Learned estimates of DFT results for real and hypothetical materials:

According to ML-r²SCAN with HSE06's shift, amorphous Nb12As48Te40 (remark: a learned potential made the glass; this method failed a lab check) has an estimated Tauc gap of 0.83 eV. According to ML-r2SCAN, a Sc3CoC4/AlP (110) Schottky contact has an interface energy of 0.20 J/m². According to ML-DD-RSH-CAM, Mg vacancy in Mg2Cd2Te3O (C2) (remark: further charges may be stable) has a transition level above valence band (0/-1) of 0.94 eV. At the ML-r2SCAN level, Lu3Ta deposited on a-Al2O3 (remark: a learned potential made the glass) shows a unrelaxed work of separation of 4.14 J/m².